Estimated by a model fitted to DFT

Within ML-estimated HSE06, a single As atom replacing O immediately neighbouring a single Sc atom replacing Zr in monoclinic ZrO2 (P21/c) (remark: shallow levels aren't counted) is found to have a ε(+4/+2) referenced to the valence band edge of 2.06 eV.
The Sr_In substitutional defect paired with substitutional Zn on the In site at nearest-neighbour distance in ZB InP was studied in surrogate HSE06 (remark: shallow levels aren't counted), where its transition level above valence band (0/-2) equals 0.43 eV.
Interstitial Be with Cl on the C sublattice as its nearest neighbour in 4H-SiC was studied in ML-predicted HSE06 (remark: shallow levels aren't counted), where its thermodynamic +1/0 level above the valence band equals 2.43 eV.
Ti substituting for Hf directly beside the Sn_Hf substitutional defect in HfO2 (Pca21) was studied in surrogate HSE06 (remark: shallow levels aren't counted), where its transition level above valence band (-1/-3) equals 4.73 eV.